The following values are all machine-learning estimates of the named functional's results, rather than calculations or measurements. Some random noise has been added.

If estimated HSE06 is used for interstitial Fe neighboring an Ag-for-B substitution in zinc-blende boron monoarsenide, the resulting pair binding energy (neutral pair from neutral constituents, energy cost of separating the pair) is about 2.0 eV.
The value we adopt for the estimated r2SCAN interfacial work of separation (both surfaces relaxed, impurity retained by the one that binds it more strongly) of an interface holding 9.5 hydrogen atoms per square nanometre between Bi(0001) and β-gallia-structured Ga2O3(100) (remark: not checked against measurements) is about 0.0 J m⁻².
[estimated r2SCAN] The relaxed work of separation (impurity left on the energetically preferred surface) for Ir(111) in contact with Al-ended Ti3AlC2(0001) across an interface containing boron at 10.5 atoms per nm² (remark: not checked against measurements) is 2.9 J m⁻².
In the estimated r2SCAN description of hydrogen at an interstitial site at the interface between Ti5Si3 and SiGe(001) (remark: an idealized interface), the interface segregation energy (referenced to the dopant inside the semiconductor, negative if the best interface site attracts it) is -1.0 eV.
As for an overlayer of Ag(001) on RuB2(110) with chlorine at a dose of 1.4e15 cm^-2 at the buried interface (remark: not checked against measurements), the interfacial work of separation with estimated r2SCAN comes out at about 1.60 J m⁻².
When In(101) on MoC(10-11) with fluorine at a dose of 1.4e15 cm^-2 between them (remark: not checked against measurements) is treated with estimated r2SCAN, the relaxed work of separation (cost per unit area of detaching the film, with the impurity on the more favourable face) is about 1.11 J m⁻².
Within the estimated r2SCAN approximation, the interfacial segregation energy (energy at the preferred interface site, taking the semiconductor interior as zero) for the Mo_i defect at the plane of contact between Li (bcc) and Ge(111) (remark: an idealized interface) takes the value -2.1 eV.
The short answer is that the estimated r2SCAN minimum segregation energy (interface minus semiconductor interior, at the most favourable site) for the Li_i defect at the Ge(111) face beneath a layer of Ta2C (remark: an idealized interface) is about -0.27 eV.
Here the work of separation (relaxed separated slabs minus the joined interface, per unit area, with the impurity on its preferred side) for Ta(110) on tetragonal zirconia-structured ZrO2(101) with 1.0e15 atoms/cm² of oxygen where the two meet (remark: this method failed a lab check: a work of adhesion's change between two substrates) is given by estimated r2SCAN+rVV10 as 1.55 J m⁻².
Estimated HSE06 predicts the binding energy (positive if they attract) (between neutral defects) for the Cd_Si-Be_Si associate in zinc-blende SiC to be about 0.4 eV.
If estimated r2SCAN is used for Pt(001) bonded to α-cristobalite-structured SiO2(101) with 5.7 atoms/nm² of fluorine in between (remark: not checked against measurements), the resulting relaxed adhesion energy (work per area to split the interface, minimized over which surface keeps the impurity) is 0.0 J m⁻².
This section concerns the vacancy-dopant cluster Bi4V in diamond-cubic germanium (Fd-3m) after capturing an interstitial sodium atom (remark: all defects neutral), whose interstitial-to-cluster binding energy in estimated HSE06 is 0.2 eV.
Estimated r2SCAN relaxed work of separation (impurity left on the energetically preferred surface) for the Nb(110)/B-ended Ta2B(001) interface with oxygen at 0.89 monolayer coverage (remark: not checked against measurements): about 0.63 J m⁻².
Within estimated HSE06, the binding energy (neutral pair relative to its separate neutral parts, positive if bound) for a pair of adjacent defects in 1L-MoTe2 comprising a single palladium adatom and arsenic on the Mo sublattice comes to 2.5 eV.
The short answer is that the estimated r2SCAN+rVV10 work of separation (relaxed, with the impurity staying on whichever surface gives the lower energy) for an interface holding chlorine at a coverage of 1 ML between Nb(110) and LiF(110) (remark: this method failed a lab check: a work of adhesion's change between two substrates) is 0.3 J m⁻².
We consider the complex formed by an interstitial chromium atom and phosphorus incorporated on the oxygen sublattice (Cr<sub>i</sub>–P<sub>O</sub>) in bromellite (beryllium monoxide), for which the estimated HSE06 binding energy (positive if they attract) (between neutral defects) is about 6.7 eV.
